Machine-learning estimates, not calculations

A nearest-neighbor K_C–Cl_C pair in 4H-CSi was studied in ML-predicted hybrid DFT (HSE06) (remark: shallow levels aren't counted), where its (+2/+1) defect level above the top of the valence band equals 1.2 eV.
Within surrogate hybrid DFT (HSE06), a nearest-neighbor Zr_Si–Br_N pair in beta-N4Si3 in P63/m, No. 176 is found to have a pairing energy (positive if bound) for EF at the CBM of 0.17 eV.
A nearest-neighbor K_i–Nb_Zn pair in OZn was studied in estimated hybrid DFT (HSE06) (remark: shallow levels aren't counted), where its (+3/+2) defect level above the top of the valence band equals 1.54 eV.
A nearest-neighbor Ge_La–Cu_La pair in rhombohedral AlLaO3 in R-3c, No. 167 was studied in estimated hybrid DFT (HSE06) (remark: shallow levels aren't counted), where its (-3/-5) defect level above the top of the valence band equals 5.2 eV.
A nearest-neighbor Mg_Si–Be_Si pair in sinoite (N2OSi2) was studied in ML-hybrid DFT (HSE06), where its pairing energy (positive if bound) for (Be_Si-Mg_Si)^-1 from Be_Si^-1 + Mg_Si^0 equals 1.37 eV.
Within estimated DFT (r2SCAN), Pt migration by the vacancy mechanism in Ir in Fm-3m (fcc, on Ir's site, paired with a vacancy of Ir) is found to have a migration barrier of 2.57 eV.
P_i migration in anatase O2Ti in I41/amd, No. 141 (triply positive) was studied in ML-DFT (r2SCAN), where its migration barrier equals 1.73 eV.
A nearest-neighbor O_i–N_O pair in monoclinic Ga2O3 was studied in ML-hybrid DFT (HSE06), where its pairing energy (positive if bound) for (N_O-O_i)^+3 from N_O^+2 + O_i^+1 equals 1.64 eV.
Sn on Ge's site next to interstitial Ni in diamond-cubic Ge in Fd-3m was studied in ML-predicted hybrid DFT (HSE06), where its pairing energy (positive if bound) for EF at the CBM equals -0.03 eV.
Within estimated hybrid DFT (HSE06), a nearest-neighbor V_Ga–Ge_Ga pair in GaP is found to have a pairing energy (positive if bound) for neutral defects of 2.21 eV.
Within ML-predicted hybrid DFT (HSE06), a nearest-neighbor V_Sn–Mo_Sn pair in tetragonal rutile O2Sn (remark: shallow levels aren't counted) is found to have a (+1/-1) defect level above the top of the valence band of 1.7 eV.
A nearest-neighbor W_Zr–Be_Hf pair in ordered Hf0.5Zr0.5O2 in Pc, No. 7 (alloy in an ordered configuration) was studied in surrogate hybrid DFT (HSE06), where its pairing energy (positive if bound) for neutral defects equals 5.3 eV.
A nearest-neighbor Nb_B–In_B pair in c-AsB was studied in estimated hybrid DFT (HSE06), where its pairing energy (positive if bound) for (In_B-Nb_B)^+2 from In_B^0 + Nb_B^+2 equals 0.02 eV.
A nearest-neighbor Mg_Al–As_N pair in AlN was studied in ML-predicted hybrid DFT (HSE06) (remark: shallow levels aren't counted), where its (+1/0) defect level above the top of the valence band equals 1.38 eV.
Within ML-predicted hybrid DFT (HSE06), a nearest-neighbor Re_Cd–As_Te pair in CdTe is found to have a pairing energy (positive if bound) for EF at midgap of 0.57 eV.
Within ML-estimated hybrid DFT (HSE06), a nearest-neighbor Sn_Ga–Sb_Zn pair in GaInO4Zn in P2/m, No. 10 (alloy in an ordered configuration) (remark: shallow levels aren't counted) is found to have a (+4/+2) defect level above the top of the valence band of 1.73 eV.